formula  symmetry  theory  valence spin splitting coefficient α [eV Å]
CaHfF6  R-3  ML-r2SCAN + SOC  0.0000
hafnium selenite  #14  ML-r2SCAN + SOC  0.0000
K3LiLa2WO8  #15  ML-r2SCAN + SOC  0.0000
Bi2Ge2S7  #1  ML-r2SCAN + SOC  0.1590
Cu3GaS3  #14  ML-r2SCAN + SOC  0.0000
Si15H10Cl4N2  #2  ML-r2SCAN + SOC  0.0000
Ba18Te9Se6S2O  R3m  ML-r2SCAN + SOC  0.0820
Fr8Cs12Pb5Br18Cl12  #4  ML-r2SCAN + SOC  0.0941
KScGeS3  P21/m  ML-r2SCAN + SOC  0.0000
ordered Cs0.5Li0.5BiMo2O8  #15  ML-r2SCAN + SOC  0.0000
Cs14CeB7S8  #69  ML-r2SCAN + SOC  0.0000
C22H20I2Sr4O6S2  P-1  ML-r2SCAN + SOC  0.0000
N7H11Cl3O  #2  ML-r2SCAN + SOC  0.0000
Ag2MnGeO4  #121  ML-r2SCAN + SOC  0.1546
ZnSnF4  #5  ML-r2SCAN + SOC  0.0722
SrAsO2Br  #11  ML-r2SCAN + SOC  0.0000